# Properties predicted by machine learning for real and hypothetical materials (not simulated directly)

| formula | symmetry | theory | hole mass [m_e] |
|---|---|---|---|
| MgAs4 | P21/c | ML-DFT (r2SCAN) | 0.42 |